ML-r2SCAN meta-GGA gives amorphous Si40Mg33Al18Ta9 oxide (remark: a learned potential made the glass) an energy of formation per atom of -2.96 eV/atom.